Ge24As21S55 glass; an ML model of a learned potential; density 3.02 g/cm³